Machine-learning estimates, not calculations

TiAl3(112)/Sr3P2O8(01-12) interface
functional: ML-predicted r2SCAN+rVV10
remark: this method failed a lab check: work of separation
work of separation: 0.8 J/m²